Machine-learning estimates, not calculations

Compound & Symmetry & System & Method & Result \\
\hline
zinc-blende AlAs & - & vacancy-mediated Ta_Al (V_Al partner), q = -1 & estimated HSE06 & long-range migration barrier 2.15 eV \\
Al2O3 & R-3c & mobile interstitial Sc with charge +3, corundum & ML-predicted r2SCAN & migration enthalpy 3.64 eV \\
β-Ga2O3 & - & Cu_Ga with a neighbouring V_Ga in the -4 charge state & ML-HSE06 & hopping barrier for long-range diffusion 1.98 eV \\
YF3 & Pnma & interstitial bromine diffusion, orthorhombic, charge +1 & ML-r2SCAN & migration enthalpy 0.94 eV \\
LiTaO3 & - & N interstitial with charge +1, rhombohedral & ML-estimated r2SCAN & energy barrier for diffusion (excluding formation) 1.26 eV \\
cubic BN & - & La interstitial [+3] & estimated HSE06 & energy barrier for diffusion (excluding formation) 2.9 eV \\
ZnSe & F-43m & S_Se + V_Se complex [+2], zinc-blende & ML-r2SCAN & migration energy 1.51 eV \\
ZnTe & F-43m & Sn migration by the vacancy mechanism, zinc-blende, on Zn's site, paired with a vacancy of Zn, charge -2 & ML-r2SCAN & rate-limiting migration barrier 1.45 eV \\
SiC & P63mc & Y on the Si site paired with a Si vacancy [-2], 4H & ML-r2SCAN & energy barrier for diffusion (excluding formation) 3.64 eV \\
HfZrO4 & Pc & 0 state of Fe in interstitial configuration, ordered ferroelectric & surrogate r2SCAN & long-range migration barrier 1.11 eV \\
orthorhombic Si2N2O & - & -1 state of Ga atom at an interstitial site & ML-r2SCAN & migration barrier 0.71 eV \\
YOF & - & Re_Y–V_Y complex carrying total charge -3, rhombohedral & ML-r2SCAN & diffusion barrier 3.01 eV \\
LaAlO3 & R-3c & interstitial Br, q = +1, rhombohedral & estimated HSE06 & migration barrier 1.72 eV \\
ZrO2 & P42/nmc & +4 state of Pt_i, tetragonal & ML-HSE06 & kinetic barrier to long-range diffusion 3 eV \\
diamond & - & vacancy-assisted Al on C sites (with V_C) carrying total charge -1 & ML-estimated r2SCAN & migration energy 8.09 eV \\
Sc2O3 & - & Cu interstitial with charge +1, bixbyite & ML-estimated HSE06 & hopping barrier for long-range diffusion 0.89 eV \\
rutile titanium dioxide & - & interstitial vanadium diffusion, charge state +2 & ML-r²SCAN & migration barrier 1.44 eV \\
In2O3 & Ia-3 & Mo hopping via vacancies, bixbyite, on In's site, paired with a vacancy of In, charge 0 & ML-predicted HSE06 & migration enthalpy 3.18 eV \\
Cu2O & Pn-3m & N_int in charge state +3, cuprite & ML-predicted r2SCAN & migration barrier 0.98 eV \\
monoclinic HfO2 & - & interstitial Mn with charge +4 & ML-r2SCAN & migration barrier 2.64 eV \\
CaF2 & Fm-3m & As_F with a neighbouring V_F carrying total charge -1, fluorite-type & estimated HSE06 & energy barrier for diffusion (excluding formation) 2.28 eV \\
SiO2 & P3221 & 0 state of Cu on interstitial sites, α-quartz & ML-predicted HSE06 & hopping barrier for long-range diffusion 0.13 eV \\
GaP & F-43m & As migration by the vacancy mechanism, zinc-blende, on P's site, paired with a vacancy of P, charge +1 & estimated HSE06 & long-range migration barrier 2.83 eV \\
rock-salt TiC & - & K_Ti–V_Ti complex & estimated r2SCAN & diffusion barrier 4.56 eV \\